Machine-learning estimates for possibly hypothetical materials (not calculations):

crystal  symmetry  system  method  ionization potential [eV]
In3WN5  P-1  (1-20) surface  ML-r²SCAN  5.22
rhombohedral Na3PO3Te(11-20)  R3c, #161  -  ML-r²SCAN  4.26
Ca3SbN  Pm-3m  (100) surface  ML-r2SCAN+rVV10  2.32
rhombohedral ordered NaI0.5Cl0.5(0001)  R-3m, #166  -  ML-r2SCAN+rVV10  6.56
hexagonal YAlS3(11-20)  P6_1, #169  -  ML-r2SCAN+rVV10  6.21
monoclinic Ca5TaGaFe2N8(102)  P2_1, #4  -  ML-r²SCAN  2.95
tetragonal Nb3F7(100)  I4/mmm, #139  -  ML-r2SCAN+rVV10  4.69
monoclinic Rb2Mo2O7(110)  C2/m, #12  -  ML-r²SCAN  6.85
tetragonal AgCd2AlSe4(001)  I-42m, #121  -  ML-r²SCAN  5.65
monoclinic Mg2ScAl2FeO8(111)  P2/m, #10  -  ML-r²SCAN  5.38
monoclinic Cs4HgSeO2(001)  P2_1/c, #14  -  ML-r²SCAN  2.48
monoclinic CaYGaTiO6(010)  Pc, #7  -  ML-r²SCAN  6.57
orthorhombic Ag2TeS2(100)  Pbam, #55  -  ML-r2SCAN+rVV10  5.17
rhombohedral CaTi(BO3)2(3-2-12)  R-3, #148  -  ML-r²SCAN  7.02
tetragonal Cu2MnTe2(001)  P4/n, #85  -  ML-r2SCAN+rVV10  4.87
orthorhombic Sb2O3(100)  Pna2_1, #33  -  ML-r2SCAN+rVV10  5.63
ZnGaAsTe  R3m  (11-20) surface  ML-r2SCAN+rVV10  5.26
tetragonal MgCN2(110)  I-42d, #122  -  ML-r²SCAN  5.97
SnC6P2H18Cl4  P21/c  (100) surface  ML-r²SCAN  6.54
tetragonal CeO2(100)  P4_2/mnm, #136  -  ML-r²SCAN  6.87
orthorhombic TlIrTa2O8(112)  Cmm2, #35  -  ML-r²SCAN  5.92
Al2TiO5  Pca21  (100) surface  ML-r2SCAN+rVV10  7.15
monoclinic Rb7Li7Lu2V14O45(110)  C2/c, #15  -  ML-r²SCAN  6.48
Sc2MnO5  I4/mcm  (101) surface  ML-r2SCAN+rVV10  6.43